Estimated by a model fitted to DFT

| Formula | Space group | System | Functional | Remark | Result |
|---|---|---|---|---|---|
| diamond (C) | - | Ca on a lattice site adjacent to Bi on a lattice site (Ca<sub>C</sub>–Bi<sub>C</sub>) | ML-estimated DFT-HSE06 | shallow levels aren't counted | trap level E<sub>t</sub> − E<sub>v</sub> (0/-1) 3.07 eV |
| cubic Sc<sub>2</sub>O<sub>3</sub> | - | P dopant on a Sc site adjacent to an Al dopant on a Sc site (P<sub>Sc</sub>–Al<sub>Sc</sub>) | estimated DFT-HSE06 | shallow levels aren't counted | trap level E<sub>t</sub> − E<sub>v</sub> (0/-2) 4.84 eV |
| CdTe | F-43m | vanadium migration by the interstitial mechanism, zinc-blende, charge +2 | ML-DFT-HSE06 | - | migration barrier 1.02 eV |
| HfO<sub>2</sub> | P2<sub>1</sub>/c | O-vacancy-assisted migration of O-site N, monoclinic, q = -1 | ML-predicted DFT-HSE06 | - | migration barrier 3.2 eV |
| monoclinic ZrO2 | P21/c | Mg on Zr's site next to interstitial Li | surrogate DFT-HSE06 | - | pair binding energy for (Mg<sub>Zr</sub>-Li<sub>i</sub>)[-1] formed from Mg<sub>Zr</sub>[-2] + Li<sub>i</sub>[+1] (positive means attraction) 1.08 eV |
| Al2O3 | R-3c | Bi migration by the interstitial mechanism, corundum, charge -1 | surrogate DFT-r2SCAN | - | migration barrier 1.93 eV |
| α-quartz SiO<sub>2</sub> | - | P dopant on a Si site adjacent to a Ca dopant on a Si site (P<sub>Si</sub>–Ca<sub>Si</sub>) | ML-DFT-HSE06 | - | pair binding energy for (Ca<sub>Si</sub>-P<sub>Si</sub>)[-3] formed from Ca<sub>Si</sub>[-2] + P<sub>Si</sub>[-1] (positive means attraction) -0.26 eV |
| 4H-SiC | P6<sub>3</sub>mc | F in an interstitial position adjacent to a B dopant on a C site (F<sub>i</sub>–B<sub>C</sub>) | ML-predicted DFT-HSE06 | - | pair binding energy for E<sub>F</sub> at the VBM (positive means attraction) 2.4 eV |
| Y<sub>3</sub>Al<sub>5</sub>O<sub>12</sub> | Ia-3d | Sb<sub>i</sub> diffusion, garnet, q = +3 | ML-estimated DFT-r2SCAN | - | migration barrier 1.42 eV |
| molybdenite (MoS<sub>2</sub>) | P6<sub>3</sub>/mmc | Si dopant on a Mo site adjacent to an O dopant on a S site (Si<sub>Mo</sub>–O<sub>S</sub>) | ML-DFT-HSE06 | - | pair binding energy for (O<sub>S</sub>-Si<sub>Mo</sub>)[-2] formed from O<sub>S</sub>[0] + Si<sub>Mo</sub>[-2] (positive means attraction) 0.22 eV |
| ordered Si<sub>0.5</sub>Ge<sub>0.5</sub> | F-43m | Co<sub>i</sub> diffusion, ordered zinc-blende, q = 0 | ML-estimated DFT-HSE06 | - | migration barrier 0.37 eV |
| rutile GeO<sub>2</sub> | P4<sub>2</sub>/mnm | P dopant on an O site adjacent to an As dopant on a Ge site (P<sub>O</sub>–As<sub>Ge</sub>) | ML-DFT-HSE06 | - | pair binding energy for (As<sub>Ge</sub>-P<sub>O</sub>)[0] formed from As<sub>Ge</sub>[+1] + P<sub>O</sub>[-1] (positive means attraction) 1.12 eV |
| Ge | - | Ni in an interstitial position adjacent to N on a lattice site (Ni<sub>i</sub>–N<sub>Ge</sub>) | ML-estimated DFT-HSE06 | - | pair binding energy for E<sub>F</sub> at the VBM (positive means attraction) 0.4 eV |
| sinoite (Si<sub>2</sub>N<sub>2</sub>O) | - | vacant Si site adjacent to an As dopant on an O site (Va<sub>Si</sub>–As<sub>O</sub>) | ML-estimated DFT-HSE06 | - | pair binding energy for (As<sub>O</sub>-Va<sub>Si</sub>)[+1] formed from As<sub>O</sub>[0] + Va<sub>Si</sub>[+1] (positive means attraction) 6.52 eV |
| Cu<sub>2</sub>O | Pn-3m | N dopant on an O site adjacent to a Hf dopant on a Cu site (N<sub>O</sub>–Hf<sub>Cu</sub>) | ML-DFT-HSE06 | - | pair binding energy for neutral defects (positive means attraction) 2.05 eV |
| cassiterite (SnO<sub>2</sub>) | - | Si dopant on a Sn site adjacent to an As dopant on a Sn site (Si<sub>Sn</sub>–As<sub>Sn</sub>) | ML-DFT-HSE06 | - | pair binding energy for E<sub>F</sub> at midgap (positive means attraction) 0.21 eV |
| Si | - | Li in an interstitial position adjacent to F in an interstitial position (Li<sub>i</sub>–F<sub>i</sub>) | estimated DFT-HSE06 | - | pair binding energy for (F<sub>i</sub>-Li<sub>i</sub>)[0] formed from F<sub>i</sub>[-1] + Li<sub>i</sub>[+1] (positive means attraction) 0.89 eV |
| c-In<sub>2</sub>O<sub>3</sub> | - | Na in an interstitial position adjacent to a Mo dopant on an In site (Na<sub>i</sub>–Mo<sub>In</sub>) | estimated DFT-HSE06 | shallow levels aren't counted | trap level E<sub>t</sub> − E<sub>v</sub> (+4/+3) 1.25 eV |
| beta-Ga<sub>2</sub>O<sub>3</sub> | C2/m | vanadium in an interstitial position adjacent to a S dopant on an O site | ML-estimated DFT-HSE06 | - | pair binding energy for Fermi level at the host's own trapped hole's level (positive means attraction) -2.28 eV |
| WSe<sub>2</sub> | P6<sub>3</sub>/mmc | Au<sub>i</sub> diffusion, bulk 2H, q = +1 | ML-DFT-HSE06 | - | migration barrier 0.77 eV |
| ZnSe | F-43m | Sr migration by the vacancy mechanism, zinc-blende, on Zn's site, paired with a vacancy of Zn, charge -2 | surrogate DFT-r2SCAN | - | migration barrier 1.77 eV |
| CuAu-I ordered In<sub>0.5</sub>Ga<sub>0.5</sub>As | P-4m2 | W dopant on an In site adjacent to a C dopant on a Ga site (W<sub>In</sub>–C<sub>Ga</sub>), long-range-ordered alloy | estimated DFT-HSE06 | - | pair binding energy for (C<sub>Ga</sub>-W<sub>In</sub>)[+1] formed from C<sub>Ga</sub>[+1] + W<sub>In</sub>[+1] + e⁻ (positive means attraction) -0.08 eV |
| InP | - | vacant P site adjacent to a Te dopant on a P site (Va<sub>P</sub>–Te<sub>P</sub>) | ML-DFT-HSE06 | - | pair binding energy for E<sub>F</sub> at the CBM (positive means attraction) 0.65 eV |
| ZrSiO4 | I41/amd | Be on Si's site next to interstitial Co | ML-DFT-HSE06 | shallow levels aren't counted | trap level E<sub>t</sub> − E<sub>v</sub> (+2/+1) 0.53 eV |